| crystal | space group | case | theory | remark | result |
|---|---|---|---|---|---|
| Sr2PaMo4O14 | R3m | Mo–Pa exchange defect, charge: 0 | ML-r2SCAN+U | - | energy cost of swapping two nearby atoms 0.42 eV |
| CaAgP | Pnma | - | ML-r²SCAN | - | direction-averaged phonon thermal conductivity of the isotopically pure crystal at room temperature from the Boltzmann transport equation with r2SCAN 1.69 W/mK |
| LaInO3(100) (orthorhombic perovskite type) with a Zn(0001) overlayer | - | - | ML-r2SCAN+rVV10 | this method failed a lab check | work of separation (WoS) 0.96 J/m^2 |
| Na2BeGeSe4 | I-4 | - | ML-r²SCAN | - | modulus of rigidity 10.8 GPa |